Rough figures, taken from calculations and perturbed at random.

The approximate PBE0 result for the ε(0/−) − E_v of Hf on Al's site next to a vacancy of O in theta-Al2O3 (C2/m) is 6.52 eV.
For B for Si in plane 3 (site 1, with 4 Si as neighbours) at a contact of amorphous Ti0.33Si0.67 on Si, sample 3, we find the approximate r2SCAN (VASP, relaxed) ΔE_seg (bulk reference) to be about -0.21 eV.
When diffusion of silicon-site sulfur via silicon vacancies in diamond-cubic Si (neutral) (remark: By r2SCAN's final energies the form with 2 unpaired electrons is 0.03 eV lower, but its own barrier failed a test; By HSE06's final energies the form with 2 unpaired electrons is 0.12 eV lower, but its own barrier failed a test) is treated with approximate HSE, the highest transition state energy for dopant hopping is 1.52 eV.
If you need the three-dimensional diffusion barrier (upper limit) for chromium interstitial migration in zircon-type ZrSiO₄ (+3 charge state, unpaired electrons: 3), approximate r²SCAN gives 2.63 eV.
Applied to P6222 NbGe2(10-10) on Fm-3m PrH2(110), approximate r2SCAN+rVV10 gives the work of separation W_sep as about 1.83 J m⁻².
Approximate r2SCAN+rVV10 with HSE06 band edges puts the CBM of GeS relative to BiOI for a bilayer with GeS on top of BiOI at 1.75 eV.
Going by approximate r²SCAN, the energy barrier for three-dimensional migration for diffusion of gold-site cobalt via gold vacancies in fcc Au should be 1.1 eV.
With the approximate HSE06 (VASP, unrelaxed, k points: 2) functional, the ΔE_seg (bulk reference) for the Ga_Si defect coordinated to 4 Ti and 2 Si at site 3 in plane 1 of Si/a-Ti₀.₅₀Si₀.₅₀ junction sample 6 works out to -1.3 eV.
We consider the Ga_{Al}-Ca_{Al} associate in α-Al₂O₃ (R-3c, #167), for which the approximate r²SCAN minimum energy found with respect to the nearest pair for charge -1 and defect–defect distance 3.85 Å is about 0.03 eV.
Next is Ge in Al at 850 K, where approximate r²SCAN puts the lowest site segregation energy ΔE_seg at -0.46 eV.
